# Values estimated by a neural network for known or invented materials

La2HoCu2Ag4As6 (space group I4/mmm, No. 139) was studied in ML-r2SCAN, where its incompressibility equals 86 GPa.
Zn(NH3)2CO3 (space group P2_1/c, No. 14) was studied in ML-r2SCAN+rVV10, where its incompressibility equals 27 GPa.
Within ML-r2SCAN, NbWS4 (space group Pm) is found to have an incompressibility of 47 GPa.
Within ML-r2SCAN, TiTaRe2 (space group Fm-3m, No. 225) is found to have an incompressibility of 274 GPa.
Within ML-r2SCAN, Mg2Ta5 (space group Imm2) is found to have an incompressibility of 125 GPa.
TiFeRu (space group Imma) was studied in ML-r2SCAN, where its incompressibility equals 190 GPa.
Within ML-PBEsol, Cr2NiRh5 (space group P2/m, No. 10) is found to have an incompressibility of 273 GPa.
Ni8PtGe2 (space group Immm) was studied in ML-r2SCAN, where its incompressibility equals 204 GPa.